Estimates, from a fitted model

Table. ML-estimated room-temperature thermal conductivity [W/(m K)].
Nd3In5Se1.8Te10.2 is 0.57
CsCdBi is 0.99
Na4YBW2O11 is 1.52
SrCuSeO is 1.98
Sn0.85Ge0.15F2 is 0.97
Hf0.51Ti0.49Se2 is 2.75
CeFe4Ge12 (space group Im-3, #204) is 2.51
ZnF is 5.6